Machine-learning estimates, not calculations

bixbyite Y2O3, complex of a germanium atom occupying an yttrium site and substitutional scandium on the yttrium sublattice by ML-predicted HSE06 -> binding energy of the complex formed via Ge_Y(-1) + Sc_Y(0) → Ge_Y–Sc_Y(-1) 0.13 eV
bulk hexagonal BN, nearest-neighbour pair of the Zn_B substitutional defect and the O_N substitutional defect by estimated HSE06 (remark: shallow levels aren't counted) -> E(+1/0) − E_VBM 0.38 eV